Formula	Symmetry	Case	Theory	Remark	Result
C7H12ClO6P	P-1	(1-11)-oriented surface	ML-r2SCAN+rVV10	-	surface energy γ 0.15 J m⁻²
stack of two BiTe2 monolayers	-	-	ML-r2SCAN+rVV10	this method failed a lab check	W_sep 0.355 J m⁻²
Ca4VLuS6	Fddd	temperature: 300	ML-r2SCAN meta-GGA	-	mean κ_lat at room temperature with no phonon–isotope scattering (r2SCAN phonon BTE) 7.7 W m-1 K-1
AlInFr2F6	Fm-3m	(111)-oriented surface	ML-r2SCAN+rVV10	-	E_vac − E_VBM 5.05 eV
β-Al1.5Ga0.5O3/β-Lu2O3 on β-Al1.25In0.25Ga0.5O3(001)	-	-	an ML model of a dielectric-dependent hybrid with spin–orbit coupling	this method failed a lab check	Ev(β-Al1.5Ga0.5O3) - Ev(β-Lu2O3) -0.97 eV
amorphous Y45La26Se29	-	-	ML-r2SCAN with HSE06's shift	a learned potential made the glass; this method failed a lab check	predicted Tauc bandgap Eg 2.50 eV
β-Al0.5Ga1.5O3/β-Al1.25In0.5Ga0.25O3 on β-AlGaO3(001)	-	-	an ML model of a dielectric-dependent hybrid with spin–orbit coupling	this method failed a lab check	Ec(β-Al1.25In0.5Ga0.25O3) - Ec(β-Al0.5Ga1.5O3) -0.06 eV
Ca(001)–Li2SiO3(100) interface	-	-	ML-r2SCAN+rVV10	this method failed a lab check	ideal work of separation 0.48 J m⁻²